# Approximate values from a learned model for materials that may not exist (not first-principles results)

interface of In0.5625Al0.125Ga0.3125As with AlSb0.5As0.5 on InP(001)
functional: ML-HSE06 + spin-orbit coupling
remark: this method failed a lab check
conduction band offset E_c(second layer) − E_c(first layer): 0.8 eV

interface of Ga0.9375In0.0625As with Ga0.6875Al0.3125P on GaAs(001)
functional: ML-HSE06 + spin-orbit coupling
remark: this method failed a lab check
conduction band offset E_c(second layer) − E_c(first layer): 0.0 eV

interface of In0.0625Al0.6875Ga0.25As0.75Sb0.25 with InAs on AlAs0.3125Sb0.6875(001)
functional: ML-HSE06 + spin-orbit coupling
remark: this method failed a lab check
conduction band offset E_c(second layer) − E_c(first layer): -1.0 eV

interface of In0.3125Al0.6875As0.1875P0.8125 with Al0.25Ga0.75As0.75Sb0.25 on InP(110)
functional: ML-HSE06 + spin-orbit coupling
remark: this method failed a lab check
conduction band offset E_c(second layer) − E_c(first layer): -0.1 eV

In0.625Al0.1875Ga0.1875As/InAs on InAs0.5625Sb0.4375(001)
functional: ML-HSE06 + spin-orbit coupling
remark: this method failed a lab check
conduction band offset E_c(second layer) − E_c(first layer): -0.2 eV

interface of GaP0.0625As0.9375 with GaAs on InP(001)
functional: ML-HSE06 + spin-orbit coupling
remark: this method failed a lab check
conduction band offset E_c(second layer) − E_c(first layer): 0.0 eV

interface of Al0.1875In0.8125As with In0.25Al0.75As0.1875Sb0.8125 on InP(001)
functional: ML-HSE06 + spin-orbit coupling
remark: this method failed a lab check
conduction band offset E_c(second layer) − E_c(first layer): 0.8 eV

interface of Cd0.8125Zn0.1875Se with Cd0.4375Mg0.5625S0.375Se0.625 on InP(001)
functional: ML-HSE06 + spin-orbit coupling
remark: this method failed a lab check
conduction band offset E_c(second layer) − E_c(first layer): 0.6 eV

interface of GaAs with Ge0.875Si0.125 on Al0.375Ga0.625As(001)
functional: ML-HSE06 + spin-orbit coupling
remark: this method failed a lab check
conduction band offset E_c(second layer) − E_c(first layer): 0.0 eV

interface of Ge0.46875Si0.53125 with Ge0.875Si0.125 on Ge(110)
functional: ML-HSE06 + spin-orbit coupling
remark: this method failed a lab check
conduction band offset E_c(second layer) − E_c(first layer): 0.2 eV

interface of In0.6875Ga0.3125As0.1875P0.8125 with In0.125Al0.875As0.375Sb0.625 on GaSb(001)
functional: ML-HSE06 + spin-orbit coupling
remark: this method failed a lab check
conduction band offset E_c(second layer) − E_c(first layer): 0.9 eV

interface of Ga0.125Al0.875As with Ga0.9375In0.0625P on GaAs(001)
functional: ML-HSE06 + spin-orbit coupling
remark: this method failed a lab check
conduction band offset E_c(second layer) − E_c(first layer): -0.1 eV

interface of GaAs with Mg0.9375Zn0.0625S on GaAs(110)
functional: ML-HSE06 + spin-orbit coupling
remark: this method failed a lab check
conduction band offset E_c(second layer) − E_c(first layer): 0.5 eV

interface of AlSb0.875As0.125 with In0.5Al0.5As0.625Sb0.375 on In0.5Al0.5As0.625Sb0.375(001)
functional: ML-HSE06 + spin-orbit coupling
remark: this method failed a lab check
conduction band offset E_c(second layer) − E_c(first layer): -0.5 eV

interface of In0.5Ga0.5As0.5625P0.4375 with In0.125Ga0.875As0.8125Sb0.1875 on InAs0.0625P0.9375(001)
functional: ML-HSE06 + spin-orbit coupling
remark: this method failed a lab check
conduction band offset E_c(second layer) − E_c(first layer): -0.1 eV

In0.6875Ga0.3125As/ZnSe0.125Te0.875 on GaP0.375Sb0.625(001)
functional: ML-HSE06 + spin-orbit coupling
remark: this method failed a lab check
conduction band offset E_c(second layer) − E_c(first layer): 1.3 eV